Estimates from a network trained on simulations (not first-principles results):

- KCu2TaSe4 (#19), Ti replacing Ta (Ti_Ta): ML-r²SCAN with HSE06 band edges (remark: further charges may be stable) charge-state transition level (0/−) referenced to the VBM 0.35 eV
- A-type Dy2O3, Zr replacing Dy (Zr_Dy): ML-r²SCAN with HSE06 band edges (remark: further charges may be stable; 4f levels left out) charge-state transition level (0/−) referenced to the VBM 5.22 eV
- Cu2In2Se3S (#5), Mg replacing In (Mg_In): ML-hybrid DFT (HSE06) (remark: further charges may be stable) charge-state transition level (0/−) referenced to the VBM 0.04 eV
- Mg3Al14O24 (#8), C replacing O (C_O): ML-r²SCAN with HSE06 band edges (remark: further charges may be stable) charge-state transition level (0/−) referenced to the VBM 2.57 eV
- HgGa2S2 (#61), Se replacing S (Se_S): ML-r²SCAN+rVV10 with HSE06 band edges (remark: further charges may be stable) charge-state transition level (0/−) referenced to the VBM 2.04 eV
- Y2O2S (#164), Cl replacing S (Cl_S): ML-r²SCAN with HSE06 band edges (remark: further charges may be stable) charge-state transition level (0/−) referenced to the VBM 4.10 eV
- ZnGeP2 (#122), C replacing P (C_P): ML-r²SCAN with HSE06 band edges (remark: further charges may be stable) charge-state transition level (0/−) referenced to the VBM 0.02 eV
- RbK2PdF5 (#127), O replacing F (O_F): ML-r²SCAN with HSE06 band edges (remark: further charges may be stable) charge-state transition level (0/−) referenced to the VBM 3.20 eV
- Zn38PtGeTe40 (#6), Li replacing Zn (Li_Zn): ML-hybrid DFT (HSE06) (remark: further charges may be stable) charge-state transition level (0/−) referenced to the VBM 0.14 eV
- Cd(HF)(AsF6)2 (#14), In replacing Cd (In_Cd): ML-r²SCAN with HSE06 band edges (remark: further charges may be stable) charge-state transition level (0/−) referenced to the VBM 5.89 eV
- Pb7CuGa16Te16Se16 (#5), Mg replacing Ga (Mg_Ga): ML-DFT (r2SCAN) (remark: further charges may be stable) charge-state transition level (0/−) referenced to the VBM 0.17 eV
- stannite Cu2CoSnSe4, Co antisite on the Cu site (Co_Cu): ML-r²SCAN with HSE06 band edges (remark: further charges may be stable) charge-state transition level (0/−) referenced to the VBM 1.15 eV
- Sr7Hf(BO3)6 (#148), Be replacing B (Be_B): ML-hybrid DFT (HSE06) (remark: further charges may be stable) charge-state transition level (0/−) referenced to the VBM 1.26 eV
- Cu2ZnSiSe2S2 (#5), P replacing Si (P_Si): ML-r²SCAN with HSE06 band edges (remark: further charges may be stable) charge-state transition level (0/−) referenced to the VBM 1.48 eV
- ZrO2 (#29), Sc replacing Zr (Sc_Zr): ML-r²SCAN with HSE06 band edges (remark: further charges may be stable) charge-state transition level (0/−) referenced to the VBM 0.82 eV
- ThNI (#129), Y replacing Th (Y_Th): ML-DD-RSH-CAM (remark: further charges may be stable) charge-state transition level (0/−) referenced to the VBM 0.56 eV